MnSbN<sub>2</sub> in No. 82 by ML-DFT-r2SCAN => modulus of the electron spin polarization P(E<sub>F</sub>) 3 %
BeMgTe2 in P-4m2, at 300 K by ML-DFT-r2SCAN => lattice contribution to the thermal conductivity with 100 nm grains 9 W/(m·K)
TiRh<sub>4</sub>Ga<sub>3</sub> in No. 123 by ML-DFT-r2SCAN => stiffness matrix element C<sub>12</sub> 151 GPa
Bi<sub>2</sub>S<sub>3</sub> in No. 2, calculated at 300 K by ML-r2SCAN+rVV10 => tunnelling contribution as a percentage of thermal conductivity 28
ErMoO4Cl in C2/m, interstitial H, in the growth that favours it most by ML-r2SCAN with HSE06 band edges (remark: further charges may be stable) => formation energy E<sub>f</sub> of the defect with charge -1 for a Fermi level at the top of the valence band 5.2 eV
Mn<sub>6</sub>PS<sub>5</sub>Br in No. 161 by ML-DFT-r2SCAN => in-plane (ab) electron effective mass 1.7 m0
Y<sub>5</sub>PdAu<sub>4</sub> in No. 123 by ML-DFT-r2SCAN => ω<sub>p</sub>,min 4.6 eV
Ca<sub>6</sub>AgAl<sub>5</sub> in No. 65 by ML-DFT-r2SCAN => Θ<sub>D</sub> 340 K
Zn<sub>5</sub>GaC<sub>2</sub> in No. 71 by ML-DFT-r2SCAN => color coordinate L* 77
Ga<sub>3</sub>Co<sub>13</sub>Ni<sub>4</sub>Ag in No. 147 by ML-DFT-r2SCAN => v<sub>F</sub>,rms 3.7 ×10⁵ m/s
Be2SnF6 in Imma, (011) surface by ML-DFT-r2SCAN => estimated surface bandgap E<sub>g</sub> 4.8 eV
Cs4LiBr5 in I4 by ML-r2SCAN+rVV10 => energy difference between the first and second conduction bands 0.9 eV
AuIrCr<sub>2</sub> in No. 123 by ML-DFT-r2SCAN => magnon bandwidth 420 meV
Na<sub>2</sub>BaNiH<sub>8</sub> in No. 164 by ML-DFT-r2SCAN => energy separation to the next valence band of the same spin 0.99 eV
Ba(110)/CaMoO<sub>4</sub>(112) by ML-r2SCAN+rVV10 (remark: this method failed a lab check) => effective work of adhesion min(W<sub>sep</sub>, 2γ_metal) 0.7 J m-2
Nb<sub>4</sub>Au<sub>2</sub>Ge<sub>7</sub> in No. 12 by ML-DFT-r2SCAN => light transmittance τ<sub>v</sub> of a 10 nm layer 18 %